ML estimates for possibly hypothetical materials (not calculations).

- Fe8Sc7Ga (P-6m2): ML-DFT (r2SCAN) max. atomic moment 2.59 μB
- RuHfGe (Pnma, #62): ML-DFT (r2SCAN) max. atomic moment 0.223 μB
- GaFe₇Nb₄ (P3̄m1, #164): ML-DFT (r2SCAN) max. atomic moment 2.56 μB
- NaCeMo2Se8 (I-4): ML-r²SCAN+U max. atomic moment 0.91 μB